# A fitted model's guesses for known or invented materials

formula  space group  functional  direct contribution to the absorption coefficient at 589 nm [per μm]
CaHfP₂O₈  P222₁  ML-r2SCAN shifted to the HSE06 gap  0.0
Ti₂Sr₅N₆  C2/c  ML-r2SCAN+rVV10 shifted to the HSE06 gap  0.0
In₂PbCl₄  I4/mmm  ML-r2SCAN+rVV10 shifted to the HSE06 gap  0.1
BiMg₂F  P2₁/c  ML-r2SCAN shifted to the HSE06 gap+SOC  15.6